## glassy Ta₂O₅–Sc₂O₃–SiO₂ (39.7 mol% Ta₂O₅, 25.6 mol% Sc₂O₃, 34.7 mol% SiO₂)
ML-r2SCAN with HSE06's shift results
remark: a learned potential made the glass; this method failed a lab check
estimated optical band gap Eg from the Tauc plot: 5.01 eV

## glassy Sn₉Ge₅As₁₈Te₆₈ (at.%)
ML-r2SCAN with HSE06's shift results
remark: a learned potential made the glass; this method failed a lab check
estimated optical band gap Eg from the Tauc plot: 0.46 eV

## glassy B₀.₇₇Mg₀.₂₃O₀.₇₁N₀.₄₅
ML-r2SCAN with HSE06's shift results
remark: a learned potential made the glass; this method failed a lab check
estimated optical band gap Eg from the Tauc plot: 5.27 eV

## glassy SiO₂–In₂O₃–GeO₂ (56.8 mol% SiO₂, 23.5 mol% In₂O₃, 19.8 mol% GeO₂)
ML-r2SCAN with HSE06's shift results
remark: a learned potential made the glass; this method failed a lab check
estimated optical band gap Eg from the Tauc plot: 3.79 eV

## glassy Al₂O₃–GeO₂–SiO₂–B₂O₃ (22.2 mol% Al₂O₃, 36.6 mol% GeO₂, 32.7 mol% SiO₂, 8.5 mol% B₂O₃)
ML-r2SCAN with HSE06's shift results
remark: a learned potential made the glass; this method failed a lab check
estimated optical band gap Eg from the Tauc plot: 5.24 eV

## glassy P₇Te₂₇Se₆₆ (at.%)
ML-r2SCAN with HSE06's shift results
remark: a learned potential made the glass; this method failed a lab check
estimated optical band gap Eg from the Tauc plot: 0.96 eV

## glassy Al₂O₃–TiO₂ (68.1 mol% Al₂O₃, 31.9 mol% TiO₂)
ML-r2SCAN with HSE06's shift results
remark: a learned potential made the glass; this method failed a lab check
estimated optical band gap Eg from the Tauc plot: 4.35 eV

## glassy HfO₂–MgO (79 mol% HfO₂, 21 mol% MgO)
ML-r2SCAN with HSE06's shift results
remark: a learned potential made the glass; this method failed a lab check
estimated optical band gap Eg from the Tauc plot: 5.55 eV

## glassy Na₃₈Se₃₀S₃₂ (at.%)
ML-r2SCAN with HSE06's shift results
remark: a learned potential made the glass; this method failed a lab check
estimated optical band gap Eg from the Tauc plot: 2.09 eV

## amorphous Si68Sr27Al5 oxynitride with 48% N
ML-r2SCAN with HSE06's shift results
remark: a learned potential made the glass; this method failed a lab check
estimated optical band gap Eg from the Tauc plot: 4.84 eV

## amorphous Ge53Sb10Se37
ML-r2SCAN with HSE06's shift results
remark: a learned potential made the glass; this method failed a lab check
estimated optical band gap Eg from the Tauc plot: 0.52 eV

## glassy HfO₂–Al₂O₃–ZrO₂ (40.7 mol% HfO₂, 19.8 mol% Al₂O₃, 39.5 mol% ZrO₂)
ML-r2SCAN with HSE06's shift results
remark: a learned potential made the glass; this method failed a lab check
estimated optical band gap Eg from the Tauc plot: 5.38 eV

## amorphous Si43P22Se35
ML-r2SCAN with HSE06's shift results
remark: a learned potential made the glass; this method failed a lab check
estimated optical band gap Eg from the Tauc plot: 1.76 eV

## glassy Bi₁₂As₆Se₈₂ (at.%)
ML-r2SCAN with HSE06's shift results
remark: a learned potential made the glass; this method failed a lab check
estimated optical band gap Eg from the Tauc plot: 1.32 eV

## glassy S₇₅Ge₂₅
ML-r2SCAN with HSE06's shift results
remark: a learned potential made the glass; this method failed a lab check
estimated optical band gap Eg from the Tauc plot: 2.41 eV

## glassy Si₁₇Te₃₅Se₄₈ (at.%)
ML-r2SCAN with HSE06's shift results
remark: a learned potential made the glass; this method failed a lab check
estimated optical band gap Eg from the Tauc plot: 1.04 eV

## amorphous Si70In19Ca11 oxide
ML-r2SCAN with HSE06's shift results
remark: a learned potential made the glass; this method failed a lab check
estimated optical band gap Eg from the Tauc plot: 4.85 eV

## glassy As₆Te₅₀Se₃₆S₈ (at.%)
ML-r2SCAN with HSE06's shift results
remark: a learned potential made the glass; this method failed a lab check
estimated optical band gap Eg from the Tauc plot: 0.71 eV

## amorphous Si79B14Mg7 oxide
ML-r2SCAN with HSE06's shift results
remark: a learned potential made the glass; this method failed a lab check
estimated optical band gap Eg from the Tauc plot: 7.52 eV

## glassy Ge₂₆Si₁₅Te₂₁S₃₈ (at.%)
ML-r2SCAN with HSE06's shift results
remark: a learned potential made the glass; this method failed a lab check
estimated optical band gap Eg from the Tauc plot: 1.07 eV

## glassy Al₂O₃–HfO₂–Y₂O₃ (67.9 mol% Al₂O₃, 21.4 mol% HfO₂, 10.7 mol% Y₂O₃)
ML-r2SCAN with HSE06's shift results
remark: a learned potential made the glass; this method failed a lab check
estimated optical band gap Eg from the Tauc plot: 5.91 eV

## glassy SiO₂–Al₂O₃–P₂O₅ (61.1 mol% SiO₂, 24.3 mol% Al₂O₃, 14.6 mol% P₂O₅)
ML-r2SCAN with HSE06's shift results
remark: a learned potential made the glass; this method failed a lab check
estimated optical band gap Eg from the Tauc plot: 6.99 eV

## glassy Ga₀.₅₅Al₀.₄₅O₁.₀₉N₀.₂₇
ML-r2SCAN with HSE06's shift results
remark: a learned potential made the glass; this method failed a lab check
estimated optical band gap Eg from the Tauc plot: 3.58 eV

## glassy SnO₂-HfO₂ (molar ratio 78:22)
ML-r2SCAN with HSE06's shift results
remark: a learned potential made the glass; this method failed a lab check
estimated optical band gap Eg from the Tauc plot: 2.80 eV